Neural-network predictions for materials that may not exist

[ML-r2SCAN] cubic V7Ir (space group Pm-3): B/G = 2.74
[ML-r2SCAN] monoclinic Ce2CuNi3As2P2 (space group Pc): worst-axis ρ_0λ = 54 ×10⁻¹⁶ Ω m²
[ML-r2SCAN+rVV10 with HSE06 band edges] ZnBeTe2 (space group Pmn21), Cr on Zn's site, in the growth that favours it most (remark: further charges may be stable): formation energy at the VBM for charge state -1 = 2.13 eV
[ML-r2SCAN] rhombohedral Ba2Al2GeO3 (space group R32): hole DOS effective mass = 1.63 m_e
[ML-r2SCAN] tetragonal Sc4CuPd3 (space group P4/mmm): wavelength at the reflectance minimum = 447 nm
[ML-r2SCAN+rVV10] InSiS3 (space group P-31m): B/G = 1.80
[ML-r2SCAN] cubic Ba2ScPaO6 (space group Fm-3m), T = 300 K: median heat-carrier lifetime = 2.93 ps
[ML-r2SCAN] monoclinic Fe3Zn3B2 (space group P21): current spin polarization = 47 %
[ML-r2SCAN] rhombohedral ordered Mg1.5Zn3.5Al (space group R-3m): ε″ (interband, 5 eV) = 1.87
[ML-r2SCAN] monoclinic ThTi2Al4NiPt5Rh3 (space group C2): C33 = 272 GPa
[ML-r2SCAN] hexagonal ordered TiSi0.5Ge1.5Pd3 (space group P63/mmc): D(E_F) = 0.565 per eV per atom
[ML-r2SCAN] orthorhombic CuZrTiS4 (space group Imma): maximum Drude plasma frequency = 2.48 eV